formula, symmetry, system, theory, remark, result
bilayer VBr2, -, -, ML-r2SCAN+rVV10, this method failed a lab check, work of separation W_sep 0.205 J/m^2
"CoIr/amorphous HfO2 stack, with 2 O/nm² at the interface", -, -, ML-DFT (r2SCAN), a learned potential made the glass; this method failed a lab check, effective workfunction Φ_eff 4.93 eV
tetragonal Ba2Ca2SbPO, I4mm, -, ML-r2SCAN and r2SCAN+rVV10, -, static ε_r 20.7
Al2SiO5(001)–CuAu(101) interface, -, -, ML-r2SCAN+rVV10 with HSE06 band edges, -, barrier height Φ_Bn 3.89 eV
cubic FeRuRhSn (100), F-43m, -, ML-DFT (r2SCAN), -, E_vac − E_F 4.15 eV
amorphous In0.9Al0.1O1.5 deposited on GaN, -, -, ML-r2SCAN with hybrid band edges, a learned potential made the glass; this method failed a lab check, conduction band offset (insulator relative to the semiconductor) -1.43 eV
"crystalline NiPt/amorphous HfO2 stack, with 2 O/nm² at the interface", -, -, ML-DFT (r2SCAN), a learned potential made the glass, W_sep (unrelaxed) 1.82 J/m^2
cubic K24(NO4)(PO4)7, I23, -, ML-r2SCANh, -, predicted band gap 3.20 eV
PbZr0.5Ti0.5O3/KTaO3 on SrTiO3(001), -, -, an ML model of a dielectric-dependent hybrid with spin–orbit coupling, this method failed a lab check, valence band offset of the first layer with respect to the second layer 1.22 eV
orthorhombic Sc3O3(AsO4), Imma, -, ML-DFT (r2SCAN), -, average electron effective mass 1.36 mₑ
LaOCl(001) [P4/nmm] on top of Zr2N2S(0001) [P63/mmc], -, -, ML-r2SCAN+rVV10 with HSE06 band edges, -, valence band offset of the film with respect to the substrate -2.28 eV
hexagonal Sr5V3O13, P63/m, "Sr_V, in the growth environment that most promotes this defect", ML-r2SCAN with HSE06 band edges, further charges may be stable, ΔH_f (E_F = E_VBM + E_g/2) 4.65 eV